Output of a DFT surrogate for known or invented materials (not first-principles results):

F2O2W (10-1) (space group No. 14), from the bulk band edges; ML-r2SCAN+rVV10; ionization potential (IP): 9.60 eV
P2Se5 (210) (space group No. 99); ML-r²SCAN; E_surf: 0.10 J/m2
junction between CdSe and MgSe1−xTex (x = 0.25), pseudomorphic on ZnTe(001); ML-HSE06 + spin-orbit coupling (remark: this method failed a lab check); band offset CBM(MgSe0.75Te0.25) − CBM(CdSe): 1.31 eV
bilayer NaInI4O12; ML-r2SCAN+rVV10 (remark: this method failed a lab check); separation energy per unit area: 0.756 J/m2
Bi(0001) on a Pt2Si(100) substrate; ML-r2SCAN+rVV10 (remark: this method failed a lab check); interface separation energy: 1.27 J/m2
Al2NiO5 (space group No. 36); ML-r2SCAN+U (remark: without LO-TO splitting); highest Γ-point phonon frequency: 908 1/cm
CoSi (space group No. 198), cobalt interstitial migration, path: the easiest; ML-r2SCAN on a learned potential's paths; diffusion barrier: 1.23 eV
WP2 on CdTe(110); ML-r²SCAN; interface energy: 1.53 J/m2
Al–La–O–N glass (29.4 at.% Al, 12.6 at.% La, 48.2 at.% O and 9.9 at.% N); ML-r²SCAN (remark: a learned potential made the glass); DC dielectric constant: 14.4
monolayer Bi2Se3 on Tl(0001); ML-r2SCAN+rVV10 with HSE06 band edges (remark: this method failed a lab check); Ec − EF at the interface: -0.89 eV
LaGaO3(110) [Pnma] on top of RbPrSe2(0001) [R-3m]; ML-r2SCAN+rVV10 (remark: this method failed a lab check); work of separation per unit area: 0.45 J/m2
NaO4ScZr (021) (space group No. 26), from the bulk band edges; ML-r²SCAN; ionization potential (IP): 6.10 eV